A machine-learned model estimated all of the following values to approximate the stated functional; they are not calculations or measurements. Some random noise has been added.

Question: For an interstitial Cr atom at the plane of contact between ScPd₃ and Si(111) (remark: an idealized interface), what is the solute segregation energy (energy with the dopant at its preferred interface site less that with it in the semiconductor) in estimated DFT-r2SCAN? Answer: -1.6 eV.
Our estimated DFT-HSE06 estimate of the pair binding energy (neutral defects, > 0 is attractive) for Fe on C's site next to interstitial Zn in C (Fd-3m) is 7.03 eV.
Note on a vacant Te site in 1L-MoTe₂ after capturing one Ta atom adsorbed on the sheet: neutral complex binding energy with estimated DFT-HSE06 is 1.2 eV.
Evaluating the segregation energy (best interface site versus semiconductor bulk, negative values favour pile-up) for an extra Ag atom between lattice sites at the interface between TiCu₂Al and Ge(111) (remark: an idealized interface) with estimated DFT-r2SCAN gives -1.49 eV.
Within the estimated r2SCAN+rVV10 approximation, the relaxed separation work for Rh(111) on WO₃(010) with 3/4 ML of C trapped beneath the film (remark: this method failed a lab check: a work of adhesion's change between two substrates) takes the value 0.7 J/m².
In the estimated DFT-r2SCAN description of Ta-terminated TaB₂(0001) coated with Pb(001), with 12.1 atoms/nm² of S at the boundary (remark: not checked against measurements), the interfacial work of separation (both surfaces relaxed, impurity retained by the one that binds it more strongly) is 0.3 J/m².
